Surrogate-model predictions for materials that may not exist.

ML-r2SCAN gives a single Pr ↔ Sn site swap in Pr$_4$SnO$_8$ (C2/m, no. 12) (charge: 0) an energy to exchange two nearby atoms of 1.9 eV. ML-r2SCAN predicts that a single Cu ↔ Mg site swap in Mg$_2$CuNiAu$_8$ (F$\bar{4}$3m, no. 216) (charge: 0) has an energy to exchange two nearby atoms of 0.1 eV. ML-r2SCAN+rVV10 predicts that a single P ↔ Cu site swap in enargite-type copper thiophosphate (charge: 0) has an energy to exchange two nearby atoms of 3.1 eV. ML-r2SCAN gives a single Rh ↔ Y site swap in YRh (Cmmm, no. 65) (charge: 0) an energy to exchange two nearby atoms of 4.4 eV. ML-r2SCAN predicts that a single P ↔ Mg site swap in Mg$_6$PN$_3$ (Ia$\bar{3}$, no. 206) (charge: 0) has an energy to exchange two nearby atoms of 4.4 eV. ML-r2SCAN predicts that a single Co ↔ Zn site swap in Zn$_3$Co (P4/mmm, no. 123) (charge: 0) has an energy to exchange two nearby atoms of 0.0 eV. ML-r2SCAN predicts that Mo and Hf on each other's sites in Hf4MoC4 (I4/m) (charge: 0) has an energy to exchange two nearby atoms of 1.5 eV. ML-r2SCAN+rVV10 predicts that a single La ↔ Sc site swap in BaLa$_4$ScCu$_2$Sb$_7$ (Cmmm, no. 65) (charge: 0) has an energy to exchange two nearby atoms of 0.7 eV. ML-r2SCAN+rVV10 gives a single Pd ↔ S site swap in palladium disulfide (P$\bar{3}$m1, no. 164) (charge: 0) an energy to exchange two nearby atoms of 2.4 eV. ML-r2SCAN gives a single Ga ↔ Ni site swap in NiGa (Pnma, no. 62) (charge: 0) an energy to exchange two nearby atoms of 1.9 eV. ML-r2SCAN predicts that a single Te ↔ Ir site swap in Co$_3$IrTe$_8$ (C2/m, no. 12) (charge: 0) has an energy to exchange two nearby atoms of 2.1 eV. ML-r2SCAN+rVV10 gives a single F ↔ O site swap in P$_{20}$Se$_9$S$_3$O$_{20}$F$_4$ (P2$_1$/c, no. 14) (charge: 0) an energy to exchange two nearby atoms of 0.6 eV. ML-r2SCAN+rVV10 gives a single S ↔ Sb site swap in antimony sulfide (Pnma, no. 62) (charge: 0) an energy to exchange two nearby atoms of 2.3 eV. ML-r2SCAN gives a single Ba ↔ Mn site swap in Ba$_3$Mg$_7$MnZn$_4$WO$_{20}$ (P$\bar{1}$, no. 2) (charge: 0) an energy to exchange two nearby atoms of 5.1 eV. ML-r2SCAN predicts that a single Si ↔ Mg site swap in Ca$_2$AuMg$_4$Si$_3$ (P$\bar{4}$m2, no. 115) (charge: 0) has an energy to exchange two nearby atoms of 0.8 eV. ML-r2SCAN+rVV10 gives Sb and Ge on each other's sites in GaGe6Sb (I-42m) (charge: 0) an energy to exchange two nearby atoms of 0.2 eV.